{"compound": "In0.1875Al0.3125Ga0.5As/In0.25Ga0.75As0.375P0.625 on In0.25Ga0.75As(001)", "method": "ML-HSE06+SOC", "remark": "this method failed a lab check", "valence band step from the second layer to the first layer [eV]": -0.01}
{"compound": "Pd2Ni5", "space_group": "C2/c", "system": "(100) surface", "method": "ML-r2SCAN", "surface energy γ [J/m²]": 1.89}
{"compound": "Sr4Ti3TeO13", "space_group": "R3m", "method": "ML-r2SCAN", "effective mass of holes [m_e]": 2.33}
{"compound": "LiPHS2O7", "space_group": "P2_1/m, No. 11", "method": "ML-r²SCAN+U", "effective mass of electrons [m_e]": 5.1}
{"compound": "Ba2CaAl2Ga4O12", "space_group": "P-31m, No. 162", "method": "ML-r2SCAN", "static εr": 11.7}
{"compound": "MgZnGe2P4", "space_group": "P222_1, No. 17", "method": "ML-GW (G0W0 from r²SCAN)", "estimated band gap Eg [eV]": 2.12}
{"compound": "AcYTaMoO10", "space_group": "P1, No. 1", "system": "(100) facet", "method": "ML-r2SCAN", "surface energy γ [J/m²]": 0.60}
{"compound": "Ni (111)/Ta2B (101)", "method": "ML-r²SCAN+rVV10", "remark": "this method failed a lab check", "work of separation W_sep [J/m²]": 4.84}
{"compound": "Na2HgO2", "space_group": "I4/mmm, No. 139", "method": "ML-r²SCAN and r²SCAN+rVV10", "static εr": 6.05}
{"compound": "amorphous Si90Zr10 oxynitride with 77% N", "method": "ML-r²SCAN+rVV10", "remark": "a learned potential made the glass", "tensile modulus [GPa]": 204}
{"compound": "GaAsSb (75% Sb)/In0.375Al0.625As0.875Sb0.125 interface, pseudomorphic on GaSb(001)", "method": "ML-HSE06+SOC", "remark": "this method failed a lab check", "conduction band step from the first layer to the second layer [eV]": 0.13}
{"compound": "amorphous Al-B-Si-O (cation ratio Al:B:Si = 42:37:21)", "method": "ML-r²SCAN+rVV10", "remark": "a learned potential made the glass", "ΔE_form [eV atom⁻¹]": -2.88}
{"compound": "RhBi6", "space_group": "R-3m, No. 166", "system": "Rh_Bi + Bi_Rh antisite pair, charge: 0", "method": "ML-r2SCAN", "total energy change on exchanging the positions of two nearby atoms [eV]": 2.19}
{"compound": "Im-3m Ir3Ge7(100) on Ia-3 Lu2O3(100)", "method": "ML-r²SCAN+rVV10", "remark": "this method failed a lab check", "work of separation W_sep [J/m²]": 1.67}
{"compound": "PdTl", "space_group": "P6_3/mmc, No. 194", "method": "ML-r²SCAN, quasi-harmonic to first order", "direction-averaged linear expansion coefficient αL(300 K) computed with the r2SCAN functional [10⁻⁶/K]": 15.7}
{"compound": "In0.0625Ga0.9375As/In0.125Al0.125Ga0.75As on InP(001)", "method": "ML-HSE06+SOC", "remark": "this method failed a lab check", "conduction band step from the first layer to the second layer [eV]": 0.09}
{"compound": "Sr2Si3O8", "space_group": "P31c", "method": "ML-r²SCANh", "enthalpy of formation [eV atom⁻¹]": -3.19}
{"compound": "YZn12 on ZnO(10-10)", "method": "ML-r²SCAN with HSE06 band edges", "remark": "this method failed a lab check", "Schottky barrier Φn [eV]": -0.20}
{"compound": "ordered Si0.75Sn0.25Te3", "space_group": "P3m1, No. 156", "method": "ML-r²SCAN+rVV10", "plasma energy ħω_p [eV]": 1.64}
{"compound": "P21/c Ba2TiO4(10-1) on P42/nmc HfO2(100)", "method": "ML-r²SCAN+rVV10 with HSE06 band edges", "valence band step from the substrate to the film [eV]": -0.10}
{"compound": "BaMn3Ti18O38", "space_group": "P-1", "method": "ML-r²SCAN+U and PBEsol+U", "static εr": 31.7}
{"compound": "K4MgP2", "space_group": "R32, No. 155", "method": "ML-HSE06", "estimated band gap Eg [eV]": 1.29}
{"compound": "PuMg2TiIr5", "space_group": "P-3m1, No. 164", "method": "ML-r2SCAN", "plasma energy ħω_p [eV]": 2.89}
{"compound": "4H SiC (10-10) covered by Pm-3m Pd3Sn (111)", "method": "ML-r²SCAN+rVV10 with HSE06 band edges", "remark": "this method failed a lab check", "Schottky barrier Φn [eV]": 1.89}
{"compound": "ScRh2B3", "space_group": "Cmcm", "method": "ML-r2SCAN", "modulus of rigidity [GPa]": 123}
{"compound": "Cr3FeB2", "space_group": "Fmm2, No. 42", "system": "(021) facet", "method": "ML-r2SCAN", "surface energy γ [J/m²]": 3.26}
{"compound": "SnSbBS4", "space_group": "P2_1, No. 4", "system": "phosphorus substitutional on sulfur (P_S), under the most favorable growth conditions for the defect", "method": "ML-r²SCAN+rVV10 with HSE06 band edges", "remark": "further charges may be stable", "formation energy for EF in the middle of the band gap [eV]": 0.91}
{"compound": "Pmn2_1 AgCu2PS4 (010) covered by P6_3/mmc Pt2B (0001)", "method": "ML-r²SCAN+rVV10 with HSE06 band edges", "remark": "this method failed a lab check", "Schottky barrier Φn [eV]": 1.66}
{"compound": "Pt alloyed with S (T = 550 K)", "method": "ML-r2SCAN", "free energy of grain boundary segregation [eV]": -1.23}
{"compound": "La2BiTe", "space_group": "I41/amd", "method": "ML-r2SCAN", "K0 [GPa]": 54}
{"compound": "Li2RhO3", "space_group": "Cmmm", "system": "(010) surface", "method": "ML-r2SCAN", "E_vac − EF [eV]": 4.50}
{"compound": "GdI4", "space_group": "C2/m", "system": "(31-1) surface", "method": "ML-r²SCAN+rVV10", "surface energy γ [J/m²]": 0.17}